Surrogate-model predictions

Ce(001)/Li₂O(110) (antifluorite type); surrogate r²SCAN+rVV10 (remark: this method failed a lab check: a work of adhesion's change between two substrates); work of separation W_sep 1.16 J/m2
NdPt₂(100) (Fd3̄m)/Ir₃Ge₇(100) (Im3̄m) junction; surrogate r²SCAN+rVV10; work of separation W_sep 2.82 J/m2
V(110)/SnO₂(110) (rutile type); surrogate r²SCAN+rVV10 (remark: this method failed a lab check: a work of adhesion's change between two substrates); work of separation W_sep 4.6 J/m2
P63/mmc C(0001) on Fm-3m HfN(100); surrogate r²SCAN+rVV10; work of separation W_sep 0.79 J/m2
Nb₃Sn(110) (Pm3̄n)/LaRu₂(110) (Fd3̄m) junction; surrogate r²SCAN+rVV10; work of separation W_sep 5.62 J/m2
Cu₃Al(021) (Pmmn)/TiAl(101) (P4/mmm) junction; surrogate r²SCAN+rVV10; work of separation W_sep 3.36 J/m2
Ti₂AlC(0001) (P6₃/mmc)/Ba₂HfS₄(001) (I4/mmm) junction; surrogate r²SCAN+rVV10 (remark: this method failed a lab check: work of separation); work of separation W_sep 1.76 J/m2
Zr₅Te₆(112̄0) (P3̄m1)/LaPb₃(100) (Pm3̄m) junction; surrogate r²SCAN+rVV10; work of separation W_sep 1.56 J/m2